Output of a DFT surrogate for real and hypothetical materials

ML-DFT-r2SCAN predicts that In2NiMg6 (P-62m, #189) has a shear modulus of 25 GPa.
ML-DFT-r2SCAN predicts that Sn3In2Mg4 (P-1, #2) has a shear modulus of 13 GPa.